{"compound": "rhombohedral Ni3SiP12", "space_group": "R-3", "method": "ML-r2SCAN", "room-temperature resistivity [μΩ·cm]": 64}
{"compound": "In0.25Al0.5625Ga0.1875As0.3125Sb0.6875/In0.375Al0.1875Ga0.4375As heterostructure on In0.9375Ga0.0625As(001)", "method": "ML-HSE06+SOC", "remark": "this method failed a lab check", "Ev(In0.25Al0.5625Ga0.1875As0.3125Sb0.6875) - Ev(In0.375Al0.1875Ga0.4375As) [eV]": 0.18}